crystal & symmetry & case & method & remark & result \\
\hline
Mg₂SnSiP₄ & I-4 & P vacancy & ML-DD-RSH-CAM & further charges may be stable & (+1/0) donor level above the valence band 1.34 eV \\
tetragonal AgYTe₂(001) with a B2 TmTl(100) overlayer & - & - & ML-r²SCAN+rVV10 & this method failed a lab check & work of separation (WoS) 1.80 J/m² \\